Estimated by a model fitted to DFT

Crystal & Case & Functional & Remark & Result \\
\hline
θ-Al2O3 & nearest-neighbor pair of silicon replacing an aluminum atom and lithium replacing an aluminum atom & surrogate HSE06 & shallow levels aren't counted & transition level above valence band (+1/0) 0.65 eV \\
B4 ZnO & Sb_Zn-Li_i pair & ML-HSE06 & - & pair binding energy for a Fermi level at mid-gap -1.18 eV \\